Ra6ThO8 (space group #225), evaluated at temperature T = 300 K by ML-r2SCAN -> lattice contribution to thermal conductivity in the isotopically pure limit 1.3 W m⁻¹ K⁻¹